Properties predicted by machine learning.

[ML-r²SCAN] amorphous B39La36Hf25 oxide (remark: a learned potential made the glass): static dielectric constant = 15.6
[ML-r²SCAN] amorphous Si50Al27P23 oxynitride with 36% N (remark: a learned potential made the glass): static dielectric constant = 6.42
[ML-r²SCAN] amorphous Sb53Ga8Se39 (remark: a learned potential made the glass): static dielectric constant = 33.0
[ML-r²SCAN] amorphous Si-Hf-O-N (cation ratio Si:Hf = 66:34, N/(N+O) = 0.6) (remark: a learned potential made the glass): static dielectric constant = 11.8